Surrogate-model predictions

| Crystal | System | Theory | Result |
|---|---|---|---|
| wurtzite GaN | Nb_Ga substitution next to oxygen on the nitrogen site | ML-HSE06 | binding energy for E_F pinned at the conduction band's bottom 0.29 eV |
| sapphire (Al2O3) | substitutional As on the O sublattice paired with Ge replacing an Al atom | surrogate HSE06 | charge-conserving binding energy for As_O(0) + Ge_Al(+1) → As_O–Ge_Al(+1) 0.77 eV |
| monoclinic HfO2 | empty Hf lattice site next to Lu occupying one Hf site | ML-predicted HSE06 | defect-pair binding energy for Lu_Hf(-1) + v_Hf(0) → Lu_Hf–v_Hf(-1) 0.25 eV |
| 4H-SiC | substitutional tellurium on the silicon sublattice beside a Te_Si substitution | ML-estimated HSE06 | complex binding energy, Te_Si(0) + Te_Si(0) → Te_Si–Te_Si(0) 0.42 eV |
| germanium | As_Ge substitution next to a Co atom at an interstitial site | ML-predicted HSE06 | fixed-charge binding energy for As_Ge(+1) + Co_i(+1) + e⁻ → As_Ge–Co_i(+1) -0.22 eV |
| crystalline InGaZnO4, with Ga and Zn ordered in rows | nearest-neighbour pair of F at a site normally held by O and the Re_Ga substitutional defect | ML-HSE06 | binding energy (positive if they attract) (F_O(+1) + Re_Ga(+3) → F_O–Re_Ga(+4)) -1.17 eV |
| diamond cubic Si | interstitial H next to interstitial Ni | ML-estimated HSE06 | binding energy in the neutral charge state 0.45 eV |
| wurtzite AlN | single La atom replacing Al adjacent to the Ti_Al substitutional defect | ML-HSE06 | complex binding energy with E_F at mid-gap 0.26 eV |
| anatase TiO2 | Mn at an interstitial site next to a single Fe interstitial | ML-predicted HSE06 | energy gain upon Fe_i(+1) + Mn_i(+1) → Fe_i–Mn_i(+2) 0.17 eV |
| β-Si3N4 | Mg_Si-Se_N pair | ML-HSE06 | neutral binding energy 5.7 eV |
| rutile GeO2 | Be_Ge-Ni_i complex | estimated HSE06 | binding energy (positive if they attract) (Be_Ge(-2) + Ni_i(+1) → Be_Ge–Ni_i(-1)) 1.79 eV |
| baddeleyite (ZrO2) | Cu on Zr's site next to Ti on Zr's site | surrogate HSE06 | binding energy (positive if they attract) (between neutral defects) 0.33 eV |
| alpha-quartz SiO2 | Be interstitial paired with a C_i interstitial | ML-estimated HSE06 | neutral complex dissociation energy 3.96 eV |